## tetragonal BeSrO2 (space group I-42d)
ML-r2SCAN results
remark: without LO-TO splitting
ω_max(Γ): 785 cm^-1

## triclinic In8Bi7PrO24 (space group P1)
ML-PBE0 results
remark: without LO-TO splitting
ω_max(Γ): 654 cm^-1

## Sr2BiVO6 (space group Cmc21)
ML-r2SCAN results
remark: without LO-TO splitting
ω_max(Γ): 868 cm^-1

## RbI (110) (Fm-3m)/SrZrO3 (010) (Pnma) heterojunction
ML-r2SCAN+rVV10 with HSE06 band edges results
valence band offset (RbI relative to SrZrO3): 1.02 eV

## tetragonal MnMg4Te4O (space group I-4)
ML-r2SCAN+rVV10 results
electron band mass: 0.99 m₀

## Li2O (111) covered by CuZn (110)
ML-r2SCAN+rVV10 with HSE06 band edges results
n-type Schottky barrier: 5.25 eV

## monoclinic Bi2Na2RbSbSe3S3 (space group C2/m)
ML-HSE06 results
predicted bandgap: 1.68 eV

## monoclinic VCrSbPdO9 (space group P2_1/c)
ML-r2SCAN and HSE06 results
static relative permittivity: 18.8

## monoclinic Zn4CsO2N2H3S (space group C2/m)
ML-r2SCAN results
remark: without LO-TO splitting
ω_max(Γ): 3698 cm^-1

## monoclinic AgNi3As3 (space group P2_1/m)
ML-r2SCAN+rVV10 results
E_f: -0.18 eV atom⁻¹

## triclinic Tl8Mg3CaTe8 (space group P-1)
ML-HSE06 results
predicted bandgap: 1.48 eV

## ScSb/CdSe (000-1) contact
ML-r2SCAN results
interface energy: -0.78 J/m²

## single-layer BiOBr supported on Ti (0001)
ML-r2SCAN+rVV10 with HSE06 band edges results
remark: this method failed a lab check
n-type Schottky barrier: -0.28 eV

## tetragonal Au5Zn3Ti10Mg2 (space group P4/mmm)
ML-r2SCAN results
plasma frequency: 2.88 eV

## cubic U3PaCs4S12 (space group Im-3m)
ML-HSE06 results
predicted bandgap: 1.66 eV

## solid solution of bromine in copper at a temperature of 400 K
ML-r2SCAN results
free energy of solute segregation to grain boundaries: -1.18 eV

## hexagonal Ni5Ga9ScK(10-10) slab (space group P-62m)
ML-PBEsol results
surface energy: 1.00 J/m²

## CaLa15Y4 (space group P4/mmm)
ML-r2SCAN results
E_f: 0.02 eV atom⁻¹

## amorphous Ti86Al14 oxynitride with 39% N
ML-r2SCAN results
remark: a learned potential made the glass
static relative permittivity: 31.6

## cubic Si (space group Pm-3n), V_{Si}[0], Si-rich chemical potentials
ML-r2SCAN results
formation enthalpy: 3.72 eV

## orthorhombic BaTe2O7 (space group P2_12_12_1)
an ML model of an optimally tuned hybrid with spin-orbit coupling results
predicted bandgap: 4.52 eV

## rhombohedral Zn6SbIO12 (space group R-3)
ML-r2SCAN+rVV10, quasi-harmonic to first order results
r2SCAN-calculated average linear thermal expansivity at T = 300 K: 9.3 10⁻⁶/K

## amorphous Ti68Ca26B6 oxide
ML-r2SCAN with HSE06's shift results
remark: a learned potential made the glass; this method failed a lab check
predicted optical band gap (Tauc): 4.26 eV

## Hf2Si/BP (110) contact
ML-r2SCAN with HSE06 band edges results
remark: this method failed a lab check
n-type Schottky barrier: 1.20 eV